ML-r²SCAN gives a-SiLaON (25.3 at.% Si, 13.1 at.% La, 44.4 at.% O and 17.3 at.% N) (remark: a learned potential made the glass) a formation energy of -2.65 eV/atom.

ML-r2SCAN+D3 gives a-Se-As (36 at.% As, balance Se) (remark: a learned potential made the glass) a formation energy of -0.01 eV/atom.

ML-r²SCAN predicts that amorphous La42Sb32Al17Sr9 oxide (remark: a learned potential made the glass) has a formation energy of -2.93 eV/atom.

ML-r2SCAN+D3 gives a-As-Se-Sb (29 at.% Se and 8 at.% Sb, balance As) (remark: a learned potential made the glass) a formation energy of 0.05 eV/atom.

ML-r²SCAN gives amorphous Al57Si30Y13 oxide (remark: a learned potential made the glass) a formation energy of -3.15 eV/atom.

ML-r²SCAN gives a-MgSiTiON (21.7 at.% Mg, 20 at.% Si, 1.7 at.% Ti, 39.6 at.% O and 17 at.% N) (remark: a learned potential made the glass) a formation energy of -2.34 eV/atom.

ML-r2SCAN+D3 predicts that a-Se-Si-Ga-As (14 at.% Si, 12 at.% Ga and 12 at.% As, balance Se) (remark: a learned potential made the glass) has a formation energy of -0.34 eV/atom.

ML-r2SCAN+D3 predicts that a-Te-Ge-Ga (17 at.% Ge and 8 at.% Ga, balance Te) (remark: a learned potential made the glass) has a formation energy of 0.01 eV/atom.

ML-r2SCAN+D3 gives a-Te-Ge-Se-Sb (22 at.% Ge, 12 at.% Se and 4 at.% Sb, balance Te) (remark: a learned potential made the glass) a formation energy of 0.03 eV/atom.

ML-r2SCAN+D3 predicts that a-Te-As-Ga (16 at.% As and 10 at.% Ga, balance Te) (remark: a learned potential made the glass) has a formation energy of 0.02 eV/atom.

ML-r²SCAN predicts that amorphous Al77Sr15Si8 oxide (remark: a learned potential made the glass) has a formation energy of -3.16 eV/atom.

ML-r2SCAN+D3 predicts that a-As-Ge-Te-Si-Se (27 at.% Ge, 25 at.% Te, 12 at.% Si and 9 at.% Se, balance As) (remark: a learned potential made the glass) has a formation energy of 0.04 eV/atom.

ML-r²SCAN predicts that amorphous Si53La45Ti2 oxynitride with 23% N (remark: a learned potential made the glass) has a formation energy of -2.87 eV/atom.

ML-r²SCAN gives a-TaSiTiON (15.4 at.% Ta, 10.4 at.% Si, 7.7 at.% Ti, 49.9 at.% O and 16.6 at.% N) (remark: a learned potential made the glass) a formation energy of -2.40 eV/atom.

ML-r²SCAN predicts that a-SiScLaON (29.6 at.% Si, 5.9 at.% Sc, 1.5 at.% La, 48.5 at.% O and 14.5 at.% N) (remark: a learned potential made the glass) has a formation energy of -2.56 eV/atom.

ML-r2SCAN+D3 predicts that a-Se-Ga-Ge-As (15 at.% Ga, 14 at.% Ge and 11 at.% As, balance Se) (remark: a learned potential made the glass) has a formation energy of -0.29 eV/atom.

ML-r²SCAN predicts that amorphous Sc-doped Ga$_2$O$_3$ (9 cation % Sc) (remark: a learned potential made the glass) has a formation energy of -2.35 eV/atom.

ML-r2SCAN+D3 predicts that a-As-Se-P-Te (32 at.% Se, 20 at.% P and 6 at.% Te, balance As) (remark: a learned potential made the glass) has a formation energy of 0.03 eV/atom.

ML-r2SCAN+D3 predicts that a-Te-Sb-Ga-Se (12 at.% Sb, 10 at.% Ga and 6 at.% Se, balance Te) (remark: a learned potential made the glass) has a formation energy of -0.05 eV/atom.

ML-r²SCAN predicts that amorphous Mg63Y37 oxynitride with 36% N (remark: a learned potential made the glass) has a formation energy of -2.23 eV/atom.

ML-r²SCAN gives a-YSiON (19.5 at.% Y, 18 at.% Si, 56.9 at.% O and 5.6 at.% N) (remark: a learned potential made the glass) a formation energy of -3.22 eV/atom.

ML-r²SCAN predicts that amorphous tin silicon lanthanum oxide (Si/(Sn+Si+La) = 0.4, La/(Sn+Si+La) = 0.09) (remark: a learned potential made the glass) has a formation energy of -2.49 eV/atom.

ML-r²SCAN gives amorphous scandium silicon oxide (Si/(Sc+Si) = 0.34) (remark: a learned potential made the glass) a formation energy of -3.39 eV/atom.

ML-r²SCAN predicts that amorphous aluminum lanthanum silicon oxide (Al$_{0.85}$La$_{0.11}$Si$_{0.04}$O$_{1.52}$) (remark: a learned potential made the glass) has a formation energy of -3.19 eV/atom.